Approximate values from a learned model for known or invented materials:

TiFe6Pt9W2 (space group R3m) / ML-r²SCAN / estimated band-gap energy: 0.00 eV